Estimated by a model fitted to DFT

| Compound | Space group | Case | Method | Remark | Result |
|---|---|---|---|---|---|
| α-Al₂O₃ | R3̄c, No. 167 | nearest-neighbor S_O–F_O pair | ML-hybrid DFT (HSE06) | shallow levels aren't counted | transition level ε(5+/3+) measured down from the CBM 7.9 eV |
| ferroelectric orthorhombic HfO₂ | - | nearest-neighbor Fᵢ–Zr_Hf pair | ML-hybrid DFT (HSE06) | - | pairing energy ((Zr_Hf–Fᵢ)′ formed from Zr_Hf× + Fᵢ′, positive means attraction) 0.07 eV |
| Si2N2O | Cmc21 | As on O's site next to C on N's site | ML-predicted hybrid DFT (HSE06) | shallow levels aren't counted | transition level ε(-/2-) measured from the VBM 3.66 eV |
| ordered Hf₀.₅Zr₀.₅O₂ | Pc, No. 7 | nearest-neighbor Ta_Zr–Li_Zr pair, ordered alloy | ML-estimated hybrid DFT (HSE06) | - | pairing energy ((Li_Zr–Ta_Zr)′′ formed from Li_Zr′′′ + Ta_Zr•, positive means attraction) 0.65 eV |
| zinc-blende GaP | F4̄3m, No. 216 | migration of the Ge interstitial, charge state +1 | ML-hybrid DFT (HSE06) | - | migration barrier 0.87 eV |
| rutile TiO₂ | P4₂/mnm, No. 136 | migration of the I interstitial, charge state -1 | estimated DFT (r2SCAN) | - | migration barrier 1.37 eV |
| sphalerite (ZnS) | - | nearest-neighbor Nᵢ–Ca_Zn pair | ML-estimated hybrid DFT (HSE06) | - | pairing energy (Fermi energy at mid-gap, positive means attraction) 0.32 eV |
| zinc-blende GaSb | F4̄3m, No. 216 | migration of the Nb interstitial, charge state +1 | ML-DFT (r2SCAN) | - | migration barrier 1.22 eV |
| zinc-blende InP | F-43m | Ge on In's site next to P on In's site | ML-hybrid DFT (HSE06) | shallow levels aren't counted | transition level ε(3+/2+) measured from the VBM 0.65 eV |
| zinc-blende ZnTe | - | nearest-neighbor Liᵢ–N_Te pair | ML-estimated hybrid DFT (HSE06) | - | pairing energy (neutral defects, positive means attraction) 2.78 eV |
| hexagonal GaN | - | nearest-neighbor Clᵢ–P_N pair | surrogate hybrid DFT (HSE06) | shallow levels aren't counted | transition level ε(+/0) measured from the VBM 2.49 eV |
| β-Si₃N₄ | - | nearest-neighbor Naᵢ–Sn_Si pair | ML-hybrid DFT (HSE06) | - | pairing energy (Fermi energy at the valence band edge, positive means attraction) 0.14 eV |